Estimates, from a fitted model

Columns: ML-estimated fundamental gap [eV]; ML-estimated bulk modulus [GPa]
Cd₀.₉₉Ga₀.₀₁O = 2.53 150
IrPb₂O₄ = 0.68 90
CdTe₀.₅₈S₀.₄₂ = 1.53 50
AgPS₂ = 2.52 31
CsTaSe2O7 = 4.50 30
Ge(PSe₂)₂ = 1.80 21
Li₁.₉Na₀.₁ZrO₃ = 5.59 100
Li0.95Zn0.05Ge1.96Ga0.04N3 = 3.79 140